Neural-network predictions for real and hypothetical materials (not calculations):

1. YZn2Si2 [I4/mmm]: ML-r²SCAN free-carrier plasma frequency 5.53 eV
2. amorphous Si18Sb29Ge5S48: an ML model of a learned potential mass density ρm 3.24 g cm⁻³
3. HfTiO4 [P-1], Si at the Hf position, growth conditions giving the lowest defect formation energy: ML-r2SCAN with HSE06 band edges (remark: further charges may be stable) defect formation energy with EF halfway between the VBM and CBM 2.31 eV
4. BaIrSb2 [Cmcm], (010) surface: ML-RPBE E_ads(H) from RPBE -0.27 eV
5. titanium ditelluride/1L-SnSe junction: ML-r2SCAN+rVV10 with HSE06 band edges (remark: this method failed a lab check) ΦBn 1.42 eV
6. monolayer WSSe (S side down) on V(110): ML-r2SCAN+rVV10 energy per unit area to separate the interface into unrelaxed slabs 1.90 J/m2
7. amorphous In59Si18W14Ga9 oxide: ML-r2SCAN with HSE06's shift (remark: a learned potential made the glass; this method failed a lab check) predicted optical band gap (Tauc) 3.59 eV
8. CrCu20Sn6Pd2 [I4mm], Cr and Pd on each other's sites, charge: 0: ML-r²SCAN site-exchange energy for two neighboring atoms 0.13 eV
9. HfTaCu2Ni3Ir2 [R-3m], (0001) surface: ML-r²SCAN workfunction 4.80 eV
10. InAlP2(110)–lutetium diboride interface: ML-r²SCAN interfacial energy γ 0.81 J/m2
11. Pt5Zn3(411) surface [Pmma]: ML-r²SCAN specific surface energy 1.57 J/m2
12. La2ScAlS4 [P-4m2], (110) surface: ML-r²SCAN E_ads(F) from r2SCAN -2.54 eV
13. AgAsTeO6 [P-31c], Ge at the As position: ML-r2SCAN with HSE06 band edges (remark: further charges may be stable) ε(0/-) − Ev 0.64 eV
14. TbGeO3Cl(100) surface [C2/m]: ML-r²SCAN (remark: 4f levels left out) ionization potential (IP) 8.15 eV
15. PbTi15S32 [R-3m]: ML-r2SCANh enthalpy of formation -1.43 eV/atom
16. Ru [P63/mmc], In at infinite dilution: ML-r²SCAN heat of solution with respect to the pure elemental solute 1.22 eV
17. Ni4FeGe2S7 [C2], for T = 300 K: ML-r²SCAN κL (isotopically pure) 5.4 W m⁻¹ K⁻¹
18. CuRhO2 [R-3m], H in an interstitial position: ML-DD-RSH-CAM (remark: further charges may be stable) ε(+/0) − Ev 0.69 eV
19. amorphous Ga19.9Zn14.5Sn7.1O58.5: ML-r2SCAN+rVV10 (remark: a learned potential made the glass) formation energy E_f -1.83 eV/atom
20. Zr2Al2CuPd2Au(001) surface [Fmmm]: ML-r²SCAN specific surface energy 1.71 J/m2
21. amorphous SiSbTeS (atomic ratio Si:Sb:Te:S = 34:32:12:22): ML-r²SCAN (remark: a learned potential made the glass) εs 17.9
22. amorphous Si27.8La10.8O40.5N20.9: ML-r²SCAN (remark: a learned potential made the glass) energy of formation -2.47 eV/atom
23. amorphous P26.5Lu2.9O70.6: ML-r2SCAN with HSE06's shift (remark: a learned potential made the glass; this method failed a lab check) predicted optical band gap (Tauc) 7.31 eV
24. Ga2C [P-1]: ML-r2SCAN, quasi-harmonic to first order mean linear thermal expansion coefficient at room temperature from r2SCAN 9.4 ppm/K